Surrogate-model predictions

Task: estimate the ML-HSE06 result for a single Ag atom replacing Si as a nearest neighbour of a single Nb atom replacing Si in quartz (SiO2) (P3221) (remark: shallow levels aren't counted).
Answer: ε(+1/0) above the valence band maximum 0.87 eV

Q: What does ML-predicted HSE06 give for Ba replacing a Hf atom paired with an extra, interstitial Fe atom in monoclinic HfO2 (remark: shallow levels aren't counted)?
A: The ε(+4/+2) − E_V is 0.42 eV.

Q: What does ML-estimated HSE06 give for As replacing an Al atom next to Na substituting for Al in α-Al2O3 (remark: shallow levels aren't counted)?
A: The position of the +1/0 level above the VBM is 0.78 eV.

Task: estimate the estimated HSE06 result for the Se_O-W_La pair in hexagonal La2O3 (remark: shallow levels aren't counted).
Answer: location of ε(0/-1) above the valence band edge 4.35 eV

Q: What does ML-HSE06 give for a vacancy of Zr next to interstitial Cr in monoclinic ZrO2 (P21/c) (remark: shallow levels aren't counted)?
A: The E(+1/0) − E_VBM is 1.41 eV.

Q: What does ML-estimated HSE06 give for P substituting for O and Y on the Ga sublattice side by side in β-Ga2O3 (C2/m) (remark: shallow levels aren't counted)?
A: The transition level above valence band (0/-1) is 2.75 eV.

Task: estimate the ML-estimated HSE06 result for the Li interstitial with N at a site normally held by C as its nearest neighbour in diamond (remark: shallow levels aren't counted).
Answer: +1/0 thermodynamic level (from VBM) 2.31 eV

Task: estimate the ML-predicted HSE06 result for the O_Zr substitutional defect and La at a site normally held by Zr side by side in Hf0.5Zr0.5O2 in hafnia's polar orthorhombic form, with Hf and Zr in alternate (001) planes (remark: shallow levels aren't counted).
Answer: thermodynamic charge transition level (+2/+1) from the valence band 0.58 eV

Q: What does surrogate HSE06 give for a complex of an extra, interstitial lithium atom and an extra, interstitial nitrogen atom in wurtzite AlN (remark: shallow levels aren't counted)?
A: The +2/+1 level relative to the VBM is 1.23 eV.